Surrogate-model predictions

Compound, Method, Remark, Work of separation W_sep [J m-2]
PdCoO₂(0001)/Li₂Se(111) interface, ML-estimated r2SCAN+rVV10, this method failed a lab check: work of separation, 1.7